Estimates from a network trained on simulations.

We ran an ML model of a dielectric-dependent hybrid+SOC on the KxAg1−xNbO3 (x = 0.5)/Ba0.5Sr0.5Zr0.75Sn0.25O3 heterojunction on a (001) BaTiO3 substrate (remark: this method failed a lab check) and found that its valence band lineup (K0.5Ag0.5NbO3 measured from Ba0.5Sr0.5Zr0.75Sn0.25O3) is 0.84 eV.
We ran an ML model of a dielectric-dependent hybrid+SOC on the NaSbO3/KTaxNb1−xO3 (x = 0.75) heterojunction on a (001) LaScO3 substrate (remark: this method failed a lab check) and found that its valence band lineup (NaSbO3 measured from KTa0.75Nb0.25O3) is -0.38 eV.
When the Ca0.5Pb0.5Zr0.5Ge0.5O3/SrSnO3 heterojunction on a (001) GdScO3 substrate is calculated with an ML model of a dielectric-dependent hybrid+SOC (remark: this method failed a lab check), the valence band lineup (Ca0.5Pb0.5Zr0.5Ge0.5O3 measured from SrSnO3) is 1.76 eV.
When the SrZrO3/BaxSr1−xTiO3 (x = 0.5) heterojunction on a (001) SrHf0.25Ti0.75O3 substrate is calculated with an ML model of a dielectric-dependent hybrid+SOC (remark: this method failed a lab check), the valence band lineup (SrZrO3 measured from Ba0.5Sr0.5TiO3) is -0.84 eV.